Surrogate-model predictions for real and hypothetical materials:

Compound & Space group & Functional & Maximum polar LO phonon wavenumber [1/cm] \\
\hline
HfHg$_{2}$O$_{4}$ & #15 & ML-r2SCAN+rVV10 and r2SCAN & 755 \\